## Cs7La2Sc7Se7Te10 (P213, #198), at 300 K
ML-r2SCAN+rVV10 results
isotopically pure lattice thermal conductivity: 0.5 W/(m K)